Neural-network predictions for known or invented materials (not first-principles results):

Crystal	Space group	Case	Functional	Remark	Result
P4/nmm HfSiS (001) on top of Pnma ZrPtGe (001)	-	-	ML-r2SCAN+rVV10	this method failed a lab check	separation work 1.29 J/m^2
Mn3 S1 Te2	Cmc2_1	-	ML-DFT-HSE06	-	predicted energy band gap 2.56 eV
Mg2 O21 Si3 Sn5 Sr3	C2/c	-	ML-DFT-r2SCAN	-	ε∞ 3.20
Hf5Sn3/Si (110) stack	-	-	ML-r2SCAN with HSE06 band edges	this method failed a lab check	n-SBH 0.38 eV
B1 O4 Sr1 Y1	Amm2	-	ML-DFT-r2SCAN	-	direction-averaged phonon thermal conductivity of the isotopically pure crystal at 300 K from the Boltzmann transport equation with r2SCAN 3.13 W m⁻¹ K⁻¹
ordered Ni2Ge0.5Si0.5	Pnma	-	ML-DFT-r2SCAN	-	K0 197 GPa
β-Al1.5Ga0.5O3/β-AlIn0.5Ga0.5O3 heterostructure, (−201) orientation, at the in-plane lattice constant of β-Ga2O3	-	-	an ML model of a dielectric-dependent hybrid + spin-orbit coupling	this method failed a lab check	conduction-band offset (β-AlIn0.5Ga0.5O3 minus β-Al1.5Ga0.5O3) -0.93 eV
SrSb2O6	R-3m	at 300 K	ML-DFT-r2SCAN	-	lattice thermal conductivity without isotope scattering 10.8 W m⁻¹ K⁻¹
Ge1 La1 Mn2 N1	Cmcm	(010)-oriented surface	ML-DFT-r2SCAN	-	surface energy 1.46 J/m^2
I2 Te2 V1	C2/m	(100)-oriented surface	ML-r2SCAN+D4	-	surface energy 0.12 J/m^2
Er/β-Ga2O3 (100) stack	-	-	ML-DFT-r2SCAN	-	specific interface energy γi -6.94 J/m^2
Nb2CuTe4 bilayer	-	-	ML-r2SCAN+rVV10	this method failed a lab check	interfacial work of separation 0.414 J/m^2
ZrVPd	Cmcm	-	ML-DFT-r2SCAN	-	Drude plasma energy ħΩ_p 2.90 eV
As3 Na1 O16 Zr4	P-42m	-	ML-DFT-r2SCAN	-	predicted energy band gap 4.64 eV
CaTiO3/PbTi0.5Ge0.5O3 heterostructure, (001) orientation, at the in-plane lattice constant of KNbO3	-	-	an ML model of a dielectric-dependent hybrid + spin-orbit coupling	this method failed a lab check	conduction-band offset (PbTi0.5Ge0.5O3 minus CaTiO3) 0.38 eV
H1 Na1 Se1	R3m	O_Se	ML-r2SCAN+rVV10 with HSE06 band edges	further charges may be stable	(+/0) defect level above the top of the valence band 0.44 eV
a-Si0.7Sn0.3O1.71N0.19 on top of 4H-SiC	-	-	ML-r2SCAN with hybrid band edges	a learned potential made the glass; this method failed a lab check	conduction-band offset ΔEc (Si0.7Sn0.3O1.71N0.19 minus 4H-SiC) 0.45 eV
O8 Pb3 Ti1	Cmmm	(201)-oriented surface	ML-DFT-r2SCAN	-	E_vac − E_VBM 7.18 eV
B27Co68Zr5 metallic glass	-	-	ML-DFT-r2SCAN	a learned potential made the glass	per-atom formation energy -0.06 eV per atom
Be4 Ca1 Ra1 Se8 Zn2	P2_1	-	ML-r2SCAN and r2SCAN+rVV10	-	ε∞ 5.65
NbPtSi/AlGaN2 (000-1) stack	-	-	ML-r2SCAN with HSE06 band edges	this method failed a lab check	n-SBH 1.79 eV
Ba1 Be2 F8 Mn1	C2/m	-	ML-r2SCAN+U	-	me* 0.61 m_0
HfW2/GaN (000-1) stack	-	-	ML-DFT-r2SCAN	-	specific interface energy γi -0.71 J/m^2
Gd1 K2 O8 Rb1 V2	P-3m1	-	ML-DFT-r2SCAN	without LO-TO splitting	ω_max(Γ) 955 1/cm
Co1 Nb1 S6 Ti2	R-3	-	ML-DFT-r2SCAN	-	predicted energy band gap 0.00 eV
Cd(0001) on Ca-ended CaZrO3(010) (orthorhombic perovskite structure)	-	-	ML-r2SCAN+rVV10	this method failed a lab check	ideal work of separation (W_sep) 0.68 J/m^2
CoSi2/ZnO (000-1) stack	-	-	ML-r2SCAN with HSE06 band edges	this method failed a lab check	n-SBH -0.02 eV
GaS monolayer on an As (0001) electrode	-	-	ML-r2SCAN+rVV10 with HSE06 band edges	this method failed a lab check	n-SBH 0.76 eV
I4/mmm In (101) on top of F-43m GaAs (100), lattice match 2	-	-	ML-r2SCAN+rVV10	this method failed a lab check	separation work 1.21 J/m^2
Pm-3m RuAl (100)/Fd-3m Ge (111), lattice match 3	-	-	ML-r2SCAN+rVV10 with HSE06 band edges	this method failed a lab check	n-SBH 0.51 eV
LaB6/InGaP2 (001) stack	-	-	ML-r2SCAN with HSE06 band edges	this method failed a lab check	n-SBH 0.62 eV
Bi1 Cd1 Fe1 O6 Ti1	R3	(01-12)-oriented surface	ML-r2SCAN+U	-	surface energy 0.97 J/m^2